* Si0.375Ge0.59375Sn0.03125/Sn heterojunction, strained to Si0.25Ge0.75 (001): ML-HSE06+SOC (remark: this method failed a lab check) valence band step from Sn to Si0.375Ge0.59375Sn0.03125 -0.38 eV
* Ta3SiN in Cmcm: ML-r2SCAN elastic shear modulus 124 GPa
* InSnS2 in Pnma, temperature: 300: ML-r2SCAN+rVV10 κ_L (avg., isotopically pure, 300 K, r2SCAN-BTE) 1.99 W/mK
* orthorhombic Sc3AsSeS in Immm, no. 71: ML-r2SCAN bulk elastic modulus 94 GPa